# A fitted model's guesses for real and hypothetical materials (not first-principles results)

With ML-r2SCAN+rVV10, we obtain for As4CuF3LaO12Rb2 (P21/c, monoclinic) a net magnetization of 0.024 μB per atom.
With ML-DFT (r2SCAN), we obtain for Nb18GeRhN20 (Pmm2) a net magnetization of 0.001 μB per atom.